Q: What does ML-r2SCAN+rVV10 give for CeLi2Cl8 (C2/m)?
A: The density-of-states mass m_d* for holes is 6.2 m_e.

Task: estimate the ML-r2SCAN result for Al2Fr3F9 (P63/mmc).
Answer: vibrational Helmholtz free energy at 200 K 26.2 meV/atom

Q: What does ML-r2SCAN with spin–orbit coupling give for NaCa2Ge3O9H (P-1)?
A: The r2SCAN+SOC band gap is 4.16 eV.

Q: What does ML-r2SCAN shifted to the HSE06 gap give for ZrOS (P213)?
A: The direct absorption onset at α = 10 μm⁻¹ is 4.24 eV.